Estimates for ideal, clean interfaces

crystal	functional	remark	result
TiN(001)–ScB$_2$(10$\bar{1}$1) (aluminium diboride structure) interface	estimated r2SCAN+rVV10	this method has passed no lab check, and failed one on pairs that react	ideal work of separation (W$_{sep}$) 2.06 J m-2
LaZn(110) covered by Mo(110)	estimated r2SCAN+rVV10	-	separation work 3.05 J m-2
PtAs$_2$(100) covered by Cu(110)	estimated r2SCAN+rVV10	this method failed a lab check: work of separation	separation work 2.27 J m-2
NiSi$_3$P$_4$(100) covered by AlGaN$_2$(100) [wurtzite (11-20)]	estimated r2SCAN+rVV10	-	separation work 1.4 J m-2
cubic La(111) covered by Ta$_5$Si$_3$(110)	estimated r2SCAN+rVV10	-	separation work 3.14 J m-2
YSi(001) covered by TiRe(110)	estimated r2SCAN+rVV10	-	separation work 3.12 J m-2
Fm-3m rubidium hexachloroplatinate (110)/Pn-3m SiC2N4(110)	estimated r2SCAN+rVV10	-	separation work 0.58 J m-2
Hf(0001)–WB(110) (α-MoB structure) interface	estimated r2SCAN+rVV10	this method has passed no lab check, and failed one on pairs that react	ideal work of separation (W$_{sep}$) 4.81 J m-2
La$_4$Ti$_3$O$_{12}$(10$\bar{1}$4) covered by BaO(100)	estimated r2SCAN+rVV10	-	separation work 0.84 J m-2
Hf(0001) on MoB(110) (α-MoB structure)	estimated r2SCAN+rVV10	this method has passed no lab check, and failed one on pairs that react	ideal work of separation (W$_{sep}$) 4.66 J m-2
Pd(001)–N-terminated Ta$_2$N(11$\bar{2}$1) (ε-Fe2N structure) interface	estimated r2SCAN+rVV10	this method has passed no lab check, and failed one on pairs that react	ideal work of separation (W$_{sep}$) 3.05 J m-2
Pm-3m CoAl(111) on Pm-3n V3Ge(111)	estimated r2SCAN+rVV10	-	separation work 6.09 J m-2